formula; space group; method; remark; result
amorphous SiO₂–Y₂O₃–Al₂O₃ (66.7 mol% SiO₂, 22 mol% Y₂O₃, 11.3 mol% Al₂O₃); -; ML-r²SCAN; a learned potential made the glass; predicted E_g including tail states 4.65 eV
amorphous SiO₂/HfO₂ with a dipole layer of Ga oxide; -; ML-r²SCAN; "a learned potential made the glass; this method failed a lab check; the HfO2 is largely crystalline"; V_t shift 0.134 V
Sr2CaCu6Sn2GeP12; R-3m; ML-r²SCAN; -; shear modulus G 44.9 GPa
amorphous TiO₂–Nb₂O₅–HfO₂ (73.7 mol% TiO₂, 11.7 mol% Nb₂O₅, 14.5 mol% HfO₂); -; ML-r2SCAN+rVV10; a learned potential made the glass; tensile modulus 116 GPa
W (110) (Pm-3n) on NaCl (100) (Fm-3m); -; ML-r2SCAN+rVV10 with HSE06 band edges; this method failed a lab check; n-type SBH 2.01 eV
Cs₂FeCuH₆; #164; ML-r²SCAN; -; CBM effective mass 2.37 m0
SrAuO₂; #12; ML-r²SCAN; -; effective mass of a hole (m*_h) 1.34 m0
ScMn₂PN; #63; ML-r²SCAN; -; E_form -1.06 eV atom⁻¹